Values estimated by a neural network for materials that may not exist (not first-principles results).

When a neutral N vacancy (V_{N}) in tetragonal Ce11Mo5N15 (P4mm, no. 99) (nitrogen chemical potential at its upper limit) is calculated with ML-GGA-PBEsol, the formation energy is 2.0 eV.
We ran ML-r²SCAN on a neutral Ir vacancy (V_{Ir}) in tetragonal Ba6Cr2Cu4FeIr9 (P4/mmm, no. 123) (iridium chemical potential at its upper limit) and found that its formation energy is 1.1 eV.
We ran ML-r²SCAN on a neutral Pt vacancy (Vac_{Pt}) in monoclinic Pd2Pt8V (C2/m, no. 12) (platinum chemical potential at its upper limit) and found that its formation energy is 1.0 eV.
When a neutral O vacancy in Fe8SiO12 (P21/m) (O-rich) is calculated with ML-r²SCAN+U, the formation energy is 3.9 eV.
When a neutral Ce vacancy in Li2Ce2O2TeSe (P42/mmc) (Ce-rich) is calculated with ML-r²SCAN, the formation energy is 5.0 eV.
When a neutral Al vacancy (V_{Al}) in tetragonal AlSc (P4/mmm, no. 123) (aluminum chemical potential at its upper limit) is calculated with ML-r²SCAN, the formation energy is 1.8 eV.
We ran ML-HSE06+D3 on a neutral S vacancy (V_{S}) in triclinic Ca6Li3NpS7Se4Sn (P-1, no. 2) (sulfur chemical potential at its upper limit) and found that its formation energy is 4.1 eV.
We ran ML-r²SCAN on a neutral B vacancy (V_{B}) in trigonal BC3N3PRa2Re9 (P3m1, no. 156) (boron chemical potential at its upper limit) and found that its formation energy is 2.7 eV.
We ran ML-r²SCAN on a neutral O vacancy (V_{O}) in monoclinic Cs2Mo3O10 (C2/c, no. 15) (oxygen chemical potential at its upper limit) and found that its formation energy is 3.6 eV.
We ran ML-r²SCAN+rVV10 on a neutral Te vacancy (V_{Te}) in trigonal CoSiTe4 (P-3m1, no. 164) (tellurium chemical potential at its upper limit) and found that its formation energy is 1.1 eV.
When a neutral Ru vacancy (V_{Ru}) in monoclinic CuRuSb6 (C2/m, no. 12) (ruthenium chemical potential at its upper limit) is calculated with ML-r²SCAN+rVV10, the formation energy is 2.0 eV.
When a neutral N vacancy (V_{N}) in hexagonal N4ReSc2Y (P-6m2, no. 187) (nitrogen chemical potential at its upper limit) is calculated with ML-r²SCAN, the formation energy is 2.3 eV.
When a neutral Ir vacancy (V_{Ir}) in hexagonal B4Ir3Sc (P63/m, no. 176) (iridium chemical potential at its upper limit) is calculated with ML-r²SCAN, the formation energy is 3.2 eV.
When a neutral Zn vacancy (V_{Zn}) in orthorhombic MgO3Zn2 (Pmmn, no. 59) (zinc chemical potential at its upper limit) is calculated with ML-r²SCAN, the formation energy is 5.1 eV.
When a neutral Sn vacancy (V_{Sn}) in tetragonal CdCu2SnTe4 (I-42m, no. 121) (tin chemical potential at its upper limit) is calculated with ML-r²SCAN+rVV10, the formation energy is 2.1 eV.
We ran ML-r²SCAN on a neutral S vacancy (V_{S}) in triclinic K2Mo3S4 (P-1, no. 2) (sulfur chemical potential at its upper limit) and found that its formation energy is 3.7 eV.